Machine-learning estimates, not calculations

| crystal | theory | remark | result |
|---|---|---|---|
| Pna21 CdP2(100) on Pnma LaCrO3(001) | surrogate r²SCAN+rVV10 | - | work per unit area to separate the interface into two free surfaces 1.1 J/m2 |
| Ta-ended tungsten carbide-structured TaN(10−12)–CuAu(101) interface | surrogate r²SCAN+rVV10 | this method has passed no lab check, and failed one on pairs that react | reversible work per unit area to separate the interface into two free surfaces 3.6 J/m2 |
| film of YPt<sub>3</sub>(111) [Pm-3m] on Hf(0001) [P6<sub>3</sub>/mmc] | surrogate r²SCAN+rVV10 | - | work per unit area to separate the interface into two free surfaces 4.6 J/m2 |
| film of TaSb<sub>2</sub>(10-1) [C2/m] on Bi<sub>2</sub>MgO<sub>6</sub>(101) [P4<sub>2</sub>/mnm] | surrogate r²SCAN+rVV10 | this method failed a lab check: work of separation | work per unit area to separate the interface into two free surfaces 2.5 J/m2 |